Machine-learning estimates, not calculations

At the surrogate r2SCAN+rVV10 level, cubic CdTe(111)B on top of cubic Li2Te(111) shows a work of separation W_sep of 0.68 J/m^2. At the surrogate r2SCAN+rVV10 level, rhombohedral InSe(0001) on top of β-ThCl4(101) shows a work of separation W_sep of 0.17 J/m^2. At the surrogate r2SCAN+rVV10 level, Fd-3m LuRh2(111) on R-3c Ga2O3(10-11) (remark: this method failed a lab check: work of separation) shows a work of separation W_sep of 3.86 J/m^2. At the surrogate r2SCAN+rVV10 level, Pnma SnSe(100) on P-421m BaTe3(100) shows a work of separation W_sep of 0.34 J/m^2. At the surrogate r2SCAN+rVV10 level, Cu(001) on CaCO3(10−14) (calcite structure) (remark: this method failed a lab check: a work of adhesion's change between two substrates) shows a work of separation W_sep of 0.69 J/m^2. According to surrogate r2SCAN+rVV10, orthorhombic Sr3As4(110) on top of tetragonal AuI(001) has a work of separation W_sep of 0.34 J/m^2. According to surrogate r2SCAN+rVV10, fcc Au(110) on top of tetragonal CuInSe2(101) (remark: this method failed a lab check: work of separation) has a work of separation W_sep of 1.2 J/m^2. At the surrogate r2SCAN+rVV10 level, CsCl-type PrCd(100) on top of cubic SrTl(100) shows a work of separation W_sep of 1.68 J/m^2. According to surrogate r2SCAN+rVV10, TaN(10-11) [P-62m] on top of C15 YPt2(110) has a work of separation W_sep of 2.95 J/m^2. According to surrogate r2SCAN+rVV10, fcc Co(111) on top of chalcopyrite AgAlTe2(101) (remark: this method failed a lab check: work of separation) has a work of separation W_sep of 1.65 J/m^2. According to surrogate r2SCAN+rVV10, trigonal V6C5(0001) on top of α-Pa(101) has a work of separation W_sep of 4.75 J/m^2. According to surrogate r2SCAN+rVV10, tetragonal TiAl(001) on top of cubic antiperovskite Ca3PN(110) (remark: this method failed a lab check: work of separation) has a work of separation W_sep of 0.93 J/m^2. At the surrogate r2SCAN+rVV10 level, cubic TiNiSn(110) on top of tetragonal SrWO4(001) shows a work of separation W_sep of 0.86 J/m^2. According to surrogate r2SCAN+rVV10, tetragonal Ni2B(211) on top of CsCl-type HoHg(110) has a work of separation W_sep of 3.2 J/m^2. According to surrogate r2SCAN+rVV10, Chevrel-phase Mo3Te4(01-12) on top of rhombohedral LiCoO2(10-14) (remark: this method failed a lab check: work of separation) has a work of separation W_sep of 0.41 J/m^2. According to surrogate r2SCAN+rVV10, Cmcm Y3Ge4(001) on Pm-3m HfRu(110) has a work of separation W_sep of 2.87 J/m^2. At the surrogate r2SCAN+rVV10 level, P6/mmm ZrB2(0001) on Fd-3m MgCu2(111) shows a work of separation W_sep of 3.84 J/m^2. According to surrogate r2SCAN+rVV10, fluorite-type NiSi2(110) on top of hcp Lu(0001) has a work of separation W_sep of 3.52 J/m^2. According to surrogate r2SCAN+rVV10, fcc Au(111) on top of tetragonal Hf3Si2(100) has a work of separation W_sep of 3.61 J/m^2. At the surrogate r2SCAN+rVV10 level, A15 Nb3Te(111) on top of cubic SrF2(111) (remark: this method failed a lab check: work of separation) shows a work of separation W_sep of 1.35 J/m^2. At the surrogate r2SCAN+rVV10 level, cubic CdS(110) on top of PbFCl-type LaSF(001) shows a work of separation W_sep of 0.71 J/m^2. At the surrogate r2SCAN+rVV10 level, trigonal Sc2C(10-10) on top of hexagonal Sr(0001) shows a work of separation W_sep of 1.14 J/m^2. According to surrogate r2SCAN+rVV10, the orthorhombic perovskite-type CaTiO3(001)/CoAl(110) interface (remark: this method failed a lab check: a work of adhesion's change between two substrates) has a work of separation W_sep of 1.09 J/m^2. At the surrogate r2SCAN+rVV10 level, TaN(10-11) [P-6m2] on top of monoclinic TiS3(001) (remark: this method failed a lab check: work of separation) shows a work of separation W_sep of 3.49 J/m^2.